Estimates from a network trained on simulations for real and hypothetical materials (not calculations):

ML-DFT (r2SCAN) predicts that Cd2AgIO6 [R3] (temperature: 300) has a lattice contribution to the thermal conductivity at room temperature (directional average, single isotope per element, r2SCAN + BTE) of 1.64 W/m·K.
ML-r²SCAN+rVV10 gives Bi2MgK6Te [R-3m] (temperature: 300) a lattice contribution to the thermal conductivity at room temperature (directional average, single isotope per element, r2SCAN + BTE) of 0.61 W/m·K.
ML-DFT (r2SCAN) predicts that Zr3TeO8 [P-1] (evaluated at temperature T = 300 K) has a kL (no isotope scattering) of 3.3 W/m·K.
ML-DFT (r2SCAN) predicts that BeMgSe2 [P3m1] has a lattice contribution to the thermal conductivity at room temperature (directional average, single isotope per element, r2SCAN + BTE) of 21.0 W/m·K.
ML-r²SCAN+rVV10 predicts that Ag3NbSe3Te [R3m] (at 300 K) has a kL (no isotope scattering) of 1.68 W/m·K.
ML-r²SCAN+rVV10 gives ThCs2Se3 [C2/m] (evaluated at temperature T = 300 K) a kL (no isotope scattering) of 1.09 W/m·K.
ML-r²SCAN+rVV10 predicts that NaGdBr4 [P-1] (at 300 K) has a kL (no isotope scattering) of 0.55 W/m·K.
ML-r²SCAN+rVV10 gives CsAgBr2 [P4/nmm] (at 300 K) a kL (no isotope scattering) of 0.33 W/m·K.